Estimates, from a fitted model

Thanks — so LaScB has an ML-estimated compression modulus of 60 GPa, right?
Thanks — so ErFe4Si has an ML-estimated compression modulus of 77 GPa, right?